These calculated values have been blurred a little, so none is exact

- monoclinic HfO2 (space group P21/c), La on Hf's site next to Zr on Hf's site: approximate HSE06 hybrid DFT double donor level (2+/+) above Ev 0.31 eV
- wurtzite AlN (space group P63mc), Mg on Al's site next to O on N's site: approximate HSE06 hybrid DFT donor level (+/0) above Ev 0.16 eV
- beta-gallia (space group C2/m, monoclinic), In_Ga–Ca_Ga center: approximate HSE06 hybrid DFT acceptor level (0/-) below Ec 3.38 eV
- diamond cubic silicon (space group Fd-3m, cubic), C_Si–As_Si center: approximate HSE06 hybrid DFT donor level (+/0) above Ev 0.13 eV
- GaAs (space group F-43m), La migration by the interstitial mechanism, zinc-blende, charge +3: approximate r2SCAN meta-GGA 3D migration barrier 1.34 eV
- corundum (aluminium oxide), Ge_Al–Cl_O center: approximate HSE06 hybrid DFT transition level (2+/0) above Ev 4.48 eV
- alpha-quartz silicon dioxide, Zr_Si–Sn_Si center: approximate HSE06 hybrid DFT pairing energy ((Sn_Si-Zr_Si)⁰ from Sn_Si⁰ + Zr_Si⁰, > 0 is attractive) -0.4 eV